Neural-network predictions for materials that may not exist (not calculations)

Ge0.7Si0.3O2/SiGe | ML-r2SCAN with hybrid band edges (remark: a learned potential made the glass; this method failed a lab check) | ΔE_c (Ge0.7Si0.3O2 relative to SiGe) 1.58 eV
Br7Ge4I2Se3 [C2, #5] | ML-r2SCAN and r2SCAN+rVV10 | electronic contribution to the dielectric constant 4.26